ML estimates for known or invented materials (not simulated directly):

Formula & Symmetry & Functional & Estimated band gap [eV] \\
\hline
Sr$_2$Cu$_5$As$_6$Pd$_5$ & P-1, no. 2 & ML-HSE06 hybrid DFT & 0.00 \\
PaRu$_3$ & Pm-3m, no. 221 & ML-HSE06 hybrid DFT & 0.00 \\
C$_{28}$H$_{26}$N$_4$S$_8$ & P-1, no. 2 & ML-HSE06 hybrid DFT & 1.34 \\
MgSe$_2$ & Pmma, no. 51 & ML-DD-r²SCANH with spin-orbit coupling & 2.43 \\
CsAg$_2$VSeS$_3$ & C2, no. 5 & ML-HSE06 hybrid DFT & 1.65 \\
Ag$_4$OF$_2$ & P2$_1$/c, no. 14 & ML-HSE06 hybrid DFT & 0.51 \\
sodium indate & P1, no. 1 & ML-GW (G0W0 from r²SCAN) & 3.47 \\
La$_8$GeSb$_{16}$Ir$_{12}$Pd$_3$ & Cm, no. 8 & ML-HSE06 hybrid DFT & 0.00 \\